# Predictions of a model fitted to DFT for known or invented materials (not simulated directly)

Calculations on the orthorhombic ZnSiN2(120)/hexagonal AgCoO2(0001) interface, fit 2 with ML-r2SCAN+rVV10 (remark: this method failed a lab check) yield a work of separation of 1.90 J/m². With ML-r2SCAN+rVV10, we obtain for Cmcm TiSi2(021) on Pnma Ni2Si(001) (remark: this method failed a lab check) a work of separation of 3.44 J/m². With ML-r2SCAN+rVV10, we obtain for P42/nmc Nb4O5(201) on I4/mcm Ta2Ni(110) (remark: this method failed a lab check) a work of separation of 3.90 J/m². With ML-r2SCAN+rVV10, we obtain for the hexagonal CdS(10-10)/orthorhombic AlTaO4(010) interface, fit 2 (remark: this method failed a lab check) a work of separation of 0.62 J/m². With ML-r2SCAN+rVV10, we obtain for the rhombohedral PdCoO2(01-15)/tetragonal MnF2(100) interface (remark: this method failed a lab check) a work of separation of 1.21 J/m². With ML-r2SCAN+rVV10, we obtain for the monoclinic AlNbO4(001)/tetragonal InGaP2(001) [zincblende (100)] interface (remark: this method failed a lab check) a work of separation of 0.54 J/m². Calculations on the fcc Au(100)/tetragonal Ba2ZrO4(001) interface with ML-r2SCAN+rVV10 (remark: this method failed a lab check) yield a work of separation of 0.86 J/m². Calculations on the rock-salt TbAs(100)/spinel MgIn2S4(100) interface with ML-r2SCAN+rVV10 (remark: this method failed a lab check) yield a work of separation of 0.78 J/m².